{"compound": "BaY2Zn3", "space_group": "P4/mmm", "method": "ML-r²SCAN", "absorptive part of the interband relative permittivity at 0.75 eV": 36.9}
{"compound": "Pb2Te3", "space_group": "R-3m", "method": "ML-r²SCAN+rVV10", "absorptive part of the interband relative permittivity at 0.75 eV": 31.6}
{"compound": "Rh4AuAs", "space_group": "C2/m", "method": "ML-r²SCAN", "absorptive part of the interband relative permittivity at 0.75 eV": 77}
{"compound": "Mg6C4Sb", "space_group": "Cmcm", "method": "ML-r²SCAN", "absorptive part of the interband relative permittivity at 0.75 eV": 6.5}
{"compound": "Sc4Ir4SnSb3", "space_group": "Pm", "method": "ML-r²SCAN", "absorptive part of the interband relative permittivity at 0.75 eV": 14.7}
{"compound": "Zr2YMg", "space_group": "Pmmm", "method": "ML-r²SCAN", "absorptive part of the interband relative permittivity at 0.75 eV": 47.7}
{"compound": "Pd4CuAgAu2", "space_group": "P4/mmm", "method": "ML-r²SCAN", "absorptive part of the interband relative permittivity at 0.75 eV": 29.6}
{"compound": "Sr5Ca10Mg3Ga12", "space_group": "F-43m", "method": "ML-r²SCAN", "absorptive part of the interband relative permittivity at 0.75 eV": 44.4}
{"compound": "Y2Ir3CuCa4", "space_group": "P-4m2", "method": "ML-r²SCAN", "absorptive part of the interband relative permittivity at 0.75 eV": 34.7}
{"compound": "La4RuZn", "space_group": "F-43m", "method": "ML-r²SCAN", "absorptive part of the interband relative permittivity at 0.75 eV": 78}
{"compound": "NbCdSi", "space_group": "P4/nmm", "method": "ML-r²SCAN", "absorptive part of the interband relative permittivity at 0.75 eV": 22.1}
{"compound": "Sr21Zn18Fe28Ni3", "space_group": "Cm", "method": "ML-r²SCAN", "absorptive part of the interband relative permittivity at 0.75 eV": 38.8}
{"compound": "BaNiZn", "space_group": "C2/m", "method": "ML-r²SCAN", "absorptive part of the interband relative permittivity at 0.75 eV": 35.6}
{"compound": "Sr2PtZn3Ge4", "space_group": "P-4m2", "method": "ML-r²SCAN", "absorptive part of the interband relative permittivity at 0.75 eV": 47.3}
{"compound": "ZrAgAu", "space_group": "Imm2", "method": "ML-r²SCAN", "absorptive part of the interband relative permittivity at 0.75 eV": 24.1}
{"compound": "Ce2Ti2O5S2", "space_group": "I4/mmm", "method": "ML-r²SCAN", "absorptive part of the interband relative permittivity at 0.75 eV": 3.59}